ML-r²SCAN+rVV10 with HSE06 band edges predicts that a Sbᵢ center in tetragonal ordered GaSb₀.₅As₀.₅ [#122] (remark: further charges may be stable) has a (0/-) thermodynamic transition level below the conduction band edge of 0.33 eV.